Surrogate-model predictions

ML-predicted HSE06 gives the (Si(Hf) + Fe(i)) complex in monoclinic HfO2 in No. 14 a complex binding energy (positive means attraction) for (Si(Hf)-Fe(i))^{3+} formed from Si(Hf)^{0} + Fe(i)^{3+} of 1.48 eV.